Within an ML model of a dielectric-dependent hybrid with spin–orbit coupling, a PbZr0.25Sn0.75O3/SrZr0.25Sn0.75O3 heterostructure (substrate: KTa0.25Sb0.75O3(001)) (remark: this method failed a lab check) is found to have a hole barrier from the first layer into the second of 1.26 eV.